# Estimates from a network trained on simulations for real and hypothetical materials

Calculations on LaMgAl4 [P6/mmm] with ML-r2SCAN yield a shear modulus G of 40.7 GPa.